Crystal  Space group  Functional  Effective hole mass [mₑ]
La9BaLiO15  P4/mbm  ML-r2SCAN meta-GGA  3.10
Hg3Mg8PbS12  P1  ML-r²SCAN+rVV10  1.30
PbKPS4  Pnma  ML-r²SCAN+rVV10  1.63
C16H11IrO2  P-1  ML-r²SCAN+rVV10  9.2
ordered Sn0.8Ge0.2Te  I4  ML-r2SCAN meta-GGA  0.120
CaTmZnSnF11  P-1  ML-r2SCAN meta-GGA  9.5
HfCs2O3  Cmcm  ML-r2SCAN meta-GGA  3.5
RbPr2(SO4)2F3  C2/c  ML-r2SCAN meta-GGA  11.5